Formula & Symmetry & Functional & Largest principal value of ω_p [eV] \\
\hline
TlK2GeO & P21/m & ML-r2SCAN+rVV10 & 3.89 \\